Properties predicted by machine learning for possibly hypothetical materials (not calculations):

When rhombohedral As1 Nd1 O1 Zn1 (R3̄m, no. 166) is calculated with ML-hybrid DFT (HSE06), the electronic permittivity is 8.2.
We ran ML-HSE06, on the structure from r²SCAN+rVV10 on triclinic Ag1 P1 S4 (P1, no. 1) and found that its electronic permittivity in HSE06 is 6.50.
When CaTa2O6 (P42/mnm) is calculated with ML-DFT (r2SCAN), the electronic permittivity is 4.63.
When tetragonal I2 Te1 Tl4 (I4/mmm, no. 139) is calculated with ML-DFT (r2SCAN), the electronic permittivity by r2SCAN is 7.87.
We ran ML-r²SCANh on orthorhombic magnesium zinc arsenide (MgZnAs₄) (F222, no. 22) and found that its electronic permittivity is 10.0.
We ran ML-DFT (r2SCAN) on V2O(SO4)2 (P41212) and found that its electronic permittivity is 4.06.
We ran ML-DFT (r2SCAN) on monoclinic rubidium strontium iodide (Rb₂Sr₃I₈) (C2/m, no. 12) and found that its electronic permittivity by r2SCAN is 2.81.
When orthorhombic Ca1 Cr1 Ga1 Mo4 O12 (Immm, no. 71) is calculated with ML-r²SCAN+U and HSE06, the electronic permittivity is 6.43.
We ran ML-r²SCAN and PBEsol+U on YSc7O12 (Im-3) and found that its electronic permittivity is 4.59.
We ran ML-hybrid DFT (HSE06) on monoclinic iridium diphosphide (C2, no. 5) and found that its electronic permittivity is 15.0.
When monoclinic potassium cerium neptunium selenide (K₃Ce₂NpSe₆) (C2/m, no. 12) is calculated with ML-DFT (r2SCAN), the electronic permittivity by r2SCAN is 5.18.
We ran ML-HSE06, on the structure from r²SCAN+U on orthorhombic Cu2 Ga1 Li1 O8 Ti2 (Imm2, no. 44) and found that its electronic permittivity is 4.53.
When monoclinic O3 Se1 Sn2 (P2₁/c, no. 14) is calculated with ML-DFT (r2SCAN), the electronic permittivity by r2SCAN is 5.49.
When monoclinic radium ruthenium molybdenum oxide (Ra₃RuMo₂O₉) (C2, no. 5) is calculated with ML-r²SCAN+U and PBEsol+U, the electronic permittivity is 9.1.
When triclinic barium platinum sulfide (BaPtS₆) (P1̄, no. 2) is calculated with ML-hybrid DFT (HSE06), the electronic permittivity is 5.74.
We ran ML-DFT (r2SCAN) on triclinic Na1 O12 Sb3 Th2 (P1̄, no. 2) and found that its electronic permittivity is 3.86.